Within ML-r2SCAN+rVV10, a-Al₅₂As₈Sb₉S₃₁ (remark: a learned potential made the glass) is found to have a Young's modulus of 61 GPa.
a-Si₀.₆B₀.₃₄La₀.₀₆O₀.₇₀₃N₀.₇₃₁ was studied in ML-r2SCAN+rVV10 (remark: a learned potential made the glass), where its Young's modulus equals 118 GPa.
Within ML-r2SCAN+rVV10, a-Hf₅₇C₄₃ (mass density 2.484 g cm⁻³) (remark: a learned potential made the glass) is found to have a Young's modulus of 198 GPa.
Within ML-r2SCAN+rVV10, a-Si₀.₉₉Mg₀.₀₁O₁.₆₇₉N₀.₂₀₇ (remark: a learned potential made the glass) is found to have a Young's modulus of 86 GPa.
amorphous Ta<sub>17.2</sub>Al<sub>11.3</sub>Hf<sub>3.9</sub>O<sub>67.6</sub> was studied in ML-r2SCAN+rVV10 (remark: a learned potential made the glass), where its Young's modulus equals 109 GPa.
a-Ti₂₄Cu₁₂N₆₄ was studied in ML-DFT (r2SCAN) (remark: a learned potential made the glass; the modulus is about 15% above a fully relaxed glass's), where its Young's modulus equals 110 GPa.
Within ML-r2SCAN+rVV10, amorphous Si78Ca22 oxynitride with 23% N (remark: a learned potential made the glass) is found to have a Young's modulus of 94 GPa.
Within ML-DFT (r2SCAN), amorphous Mn58Sc22W20 (remark: a learned potential made the glass; the modulus is about 15% above a fully relaxed glass's) is found to have a Young's modulus of 93 GPa.